Machine-learning estimates, not calculations

crystal & functional & remark & interfacial work of separation [J m⁻²] \\
\hline
hexagonal Co (0001) grown on LaRh (010) & ML-estimated r2SCAN+rVV10 & - & 2.57 \\
SrGa$_4$ (112) grown on RuO$_2$ (110) & ML-estimated r2SCAN+rVV10 & - & 2.46 \\
AuSn (10$\bar{1}$0) grown on Nb$_3$Se$_4$ (11$\bar{2}$0) & ML-estimated r2SCAN+rVV10 & - & 0.7 \\
ZrSiS (001) grown on YIr$_2$ (100) & ML-estimated r2SCAN+rVV10 & - & 1.88 \\
VNi$_3$ (001) grown on Mo$_3$Ga (100) & ML-estimated r2SCAN+rVV10 & - & 5.28 \\
AgScSe$_2$ (0001) grown on BP (111)B & ML-estimated r2SCAN+rVV10 & - & 1.19 \\
Pt (111)/Si-terminated W$_5$Si$_3$ (110) & ML-estimated r2SCAN+rVV10 & this method has passed no lab check, and failed one on pairs that react & 4.28 \\
Nb$_3$Si (100) grown on MoGe$_2$ (101) & ML-estimated r2SCAN+rVV10 & - & 3.65 \\
Gd$_2$BiO$_2$ (101) grown on InSe (0001) (P6$_3$/mmc) & ML-estimated r2SCAN+rVV10 & this method failed a lab check: work of separation & 0.64 \\
CuTe (001) grown on TaS$_2$ (0001) & ML-estimated r2SCAN+rVV10 & - & 0.34 \\
Nb (110) grown on MgSe$_2$ (110) & ML-estimated r2SCAN+rVV10 & this method failed a lab check: work of separation & 3.42 \\
PtSb (10$\bar{1}$1) grown on Mo$_3$B$_2$ (110) & ML-estimated r2SCAN+rVV10 & - & 3.63 \\
WB$_2$ (0001) grown on Ge$_2$ON$_2$ (100) & ML-estimated r2SCAN+rVV10 & this method failed a lab check: work of separation & 3.71 \\
I-42d AgGaTe2(101) on P42/mnm ZnF2(100) & ML-estimated r2SCAN+rVV10 & - & 0.31 \\
FePt (101) grown on CaTi$_2$O$_4$ (021) & ML-estimated r2SCAN+rVV10 & - & 3.36 \\
WB$_2$ (0001) grown on SrSn (111) & ML-estimated r2SCAN+rVV10 & - & 2.51 \\